| Formula | Space group | Case | Method | Remark | Result |
|---|---|---|---|---|---|
| PtSe2(0001) contact to InS(010) | - | - | ML-r2SCAN+rVV10 with HSE06 band edges | this method failed a lab check | Ec − EF at the interface 0.4 eV |
| BaAl2O7B2 | R32 | K_Ba | ML-r2SCAN with HSE06 band edges | further charges may be stable | acceptor ionization energy (0/-) 1.5 eV |
| Zn3Ba4 | I-43d | (100) surface plane | ML-r2SCAN+rVV10 | - | surface energy per unit area 0.5 J/m² |
| CuY3Ge4 | Pmmn | - | ML-r²SCAN | - | intraband plasma frequency 3.2 eV |
| RuGd3S7 | Cmc21 | Gd–Ru antisite pair, charge: 0 | ML-r²SCAN | - | antisite pair formation energy (nearby sites) 2.4 eV |
| TiRh3 contact on SiGe(001) | - | - | ML-r2SCAN with HSE06 band edges | this method failed a lab check | Ec − EF at the interface 0.7 eV |
| Ni3GeP2 | I4/m | neutral V_P, P-rich limit | ML-r²SCAN | - | formation energy E_f 1.7 eV |
| Tl(0001) on YOF(0001) (rhombohedral oxyfluoride structure) | - | - | ML-r2SCAN+rVV10 with HSE06 band edges | - | Ec − EF at the interface 2.4 eV |
| non-crystalline Ag31Ga24Se45 | - | - | ML-r2SCAN+rVV10 | a learned potential made the glass | elastic modulus 40 GPa |
| LaAu2Zn2 | I4/mmm | (112) surface | ML-r2SCAN+rVV10 | - | workfunction 3.8 eV |
| perovskite UKO3 | - | - | ML-r2SCAN+U | without LO-TO splitting | highest phonon wavenumber at q = 0 (without LO–TO splitting) 437 1/cm |
| NbScRb4O6 | R3m | - | ML-r²SCAN | - | valence-band hole effective mass 4 mₑ |
| gallia | R-3c | migration of the O vacancy, ion charge: -2, path: the easiest | ML-HSE06 on a learned potential's paths | - | diffusion energy barrier 1.4 eV |
| Ru(0001)/rutile-structured SiO2(110) stack | - | - | ML-r2SCAN+rVV10 with HSE06 band edges | - | Ec − EF at the interface 3.8 eV |
| W5Cd3Ca2O20 | C2/c | - | ML-r2SCAN+rVV10 | - | electron effective mass 4 mₑ |
| Ag9Rb9As2P4 | R-3m | Cd_Ag | ML-HSE | further charges may be stable | acceptor ionization energy (0/-) 1.6 eV |
| RbHg2GeO7V | R-3 | (0001) surface plane | ML-r2SCAN+U+rVV10 | - | ionization energy 5.1 eV |
| non-crystalline Te0.92B0.08O1.215N0.496 | - | - | ML-r2SCAN with HSE06's shift | a learned potential made the glass; this method failed a lab check | estimated optical band gap (Tauc) 2.9 eV |
| InAuTi | F-43m | temperature: 300 | ML-r²SCAN | - | Tr(κL)/3 of the isotopically pure material at room temperature (BTE, r2SCAN functional) 13 W/m-K |
| bilayer GaTeI | - | - | ML-r2SCAN+rVV10 | this method failed a lab check | ideal work of separation 0.21 J/m² |
| monolayer SnS2 on Ti(10-10) | - | - | ML-r2SCAN+rVV10 with HSE06 band edges | this method failed a lab check | Ec − EF at the interface 0.7 eV |
| VLaS4 | I41/amd | (100) surface plane | ML-r²SCAN | - | ionization energy 6.5 eV |
| Ca2TeSe | P63/mmc | (21-30) surface | ML-r2SCAN+rVV10 | - | surface energy per unit area 0.8 J/m² |
| BaAl3AgBi | C2/m | - | ML-r²SCAN | - | shear modulus μ 24 GPa |